Rough figures, taken from calculations and perturbed at random.

Within approximate r2SCAN, the metastable donor level (+/0) above Ev for the Si_Ge–V_O center in α-quartz GeO2 comes to about 2.47 eV.
The approximate HSE06 value of the metastable acceptor level (0/−) above Ev for In on Ga's site next to interstitial Ga in wurtzite GaN (P63mc) (remark: the host may rearrange around In_Ga–Ga_i(-1)) is 3.2 eV.
The value we adopt for the approximate r2SCAN metastable donor level (+/0) above Ev of the V_O–H_i center in hafnon (HfSiO4) (remark: the atom fills the vacancy) is about 5.2 eV.
When the N_O–Ta_Hf center in monoclinic HfO2 is treated with approximate r2SCAN, the metastable triple donor level (3+/2+) above Ev is about 0.36 eV.
Q: What is the approximate r2SCAN metastable acceptor level (0/−) above Ev for Y on Zr's site next to Y on Zr's site in monoclinic ZrO2 (P21/c)? A: 0.77 eV.
[approximate HSE06] The metastable acceptor level (0/−) above Ev for the C_O–Ca_Zr center in monoclinic ZrO2 is 3.4 eV.
Using approximate r2SCAN, we find that the metastable acceptor level (0/−) above Ev for F on O's site next to F on O's site in HfZrO4 (Pc, an ordered alloy) is about 4.6 eV.
At the approximate r2SCAN level, the metastable donor level (+/0) above Ev for the Zr_Al–H_i center in wurtzite AlN (P63mc) is 1.1 eV.
[approximate r2SCAN] The metastable triple donor level (3+/2+) above Ev for F on O's site next to N on O's site in anatase TiO2 (I41/amd) is 1.62 eV.
Using approximate r2SCAN, we find that the metastable transition level (4−/5−) above Ev for the V_O–V_Zr center in Hf1 O4 Zr1 (Pc, ordered alloy structure) is 5.2 eV.
In the approximate r2SCAN description of the Mg_Sc–Zr_Sc center in cubic Sc2O3, the metastable acceptor level (0/−) above Ev is 5.0 eV.
